# Values estimated by a neural network for materials that may not exist (not calculations)

an ML model of the study of adsorption in HSE06 (starting from r2SCAN's structures) run on MgSnTeO6 (space group P-31c), (10-10) surface finished: adsorption energy of OH by HSE06 = 1.37 eV